Approximate values from a learned model for materials that may not exist (not calculations).

With ML-r²SCAN, we obtain for orthorhombic HLuCu₂S₆ [Pmc2₁] a predicted band gap E_g of 1.03 eV. Calculations on MgTiCoRh [R3m] with ML-r²SCAN yield a predicted band gap E_g of 0.00 eV. With ML-r²SCAN+U, we obtain for triclinic Fe₁₂VO₄(PO₄)₇ [P1] a predicted band gap E_g of 1.44 eV. With ML-r²SCAN, we obtain for Sc5InSe4 [R-3m] a predicted band gap E_g of 0.00 eV. With ML-r²SCAN, we obtain for tetragonal Zr₂PdAl [P4/mmm] a predicted band gap E_g of 0.00 eV. Calculations on Ba3Li2Fe4Ge2O14 [P2/c] with ML-r²SCAN+U yield a predicted band gap E_g of 3.00 eV. With ML-GGA-PBEsol, we obtain for cubic CeNi₂ [Fd3̄m] a predicted band gap E_g of 0.00 eV. Calculations on Zr2GeN4 [Pmma] with ML-r²SCAN yield a predicted band gap E_g of 0.03 eV. With ML-r²SCAN+rVV10, we obtain for orthorhombic Bi₂Cu₂O₅ [Ibam] a predicted band gap E_g of 0.87 eV. With ML-r²SCAN, we obtain for tetragonal CaCe₂S₂F₄ [I4/mmm] a predicted band gap E_g of 0.48 eV. With ML-r²SCAN, we obtain for tetragonal La₂TiGeS₆ [I4/mmm] a predicted band gap E_g of 0.07 eV. With ML-vdW-DF-cx, we obtain for orthorhombic Y₂BeSi₂P [Pmmm] a predicted band gap E_g of 0.00 eV. Calculations on tetragonal Sc₂Ag₃ [I4/mmm] with ML-r²SCAN yield a predicted band gap E_g of 0.00 eV. Calculations on tetragonal Zn₂FeTe₃Se [P4/mmm] with ML-r²SCAN+rVV10 yield a predicted band gap E_g of 0.00 eV. Calculations on orthorhombic Cu₆InP₃ [Pmm2] with ML-r²SCAN+rVV10 yield a predicted band gap E_g of 0.00 eV. With ML-r²SCAN+rVV10, we obtain for B2SeF4 [P4/nmm] a predicted band gap E_g of 3.78 eV.